Crystal & Space group & Method & ρ × λ (best axis) [×10⁻¹⁶ Ω m²] \\
\hline
Y$_{2}$Au$_{3}$SnIn$_{4}$ & P$\bar{4}$m2 & ML-r2SCAN & 18.0 \\
Ca4AuC2 & Cmcm & ML-r2SCAN & 20.6 \\
Si$_{2}$RhIr$_{2}$ & P$\bar{3}$m1 & ML-r2SCAN & 11.7 \\
Ba$_{2}$CaZrPd$_{6}$ & P4mm & ML-r2SCAN & 26.3 \\
Zr$_{3}$Fe$_{2}$ & P4/mmm & ML-r2SCAN & 12.2 \\
Y$_{2}$AgAu$_{3}$Ga$_{4}$ & P$\bar{4}$m2 & ML-r2SCAN & 11.2 \\
Ag$_{2}$ZrAl$_{2}$ & P4/mbm & ML-r2SCAN & 18.3 \\
Sn4Mg3 & P6/mmm & ML-r2SCAN & 8.4 \\
Sr$_{8}$MgPd$_{4}$Au$_{7}$ & P1 & ML-r2SCAN & 26.1 \\
HfGaGe$_{2}$ & Immm & ML-r2SCAN & 11.7 \\
TmHfCr$_{2}$B$_{8}$ & P4/mmm & ML-r2SCAN & 40.3 \\
LaIr2SnSi & P4/nmm & ML-r2SCAN & 13.6 \\